Values estimated by a neural network for real and hypothetical materials

Formula; Space group; Theory; Result
LaScNi2Zn intermetallic; Imm2; ML-r2SCAN; width of the photon-energy range with hyperbolic dispersion 0.000 eV
NiCoSc4Te8; F-43m; ML-r2SCAN; 12 component of the elastic stiffness tensor in Voigt notation 39 GPa
Ti3PdFe2 intermetallic; P4/mmm; ML-r2SCAN; ε_2 at 1.25 eV excluding the intraband (Drude) term 27.0
CaIn3Au2; C2/m; ML-r2SCAN; maximum ρλ over the transport axes 27.3 ×10⁻¹⁶ Ω m²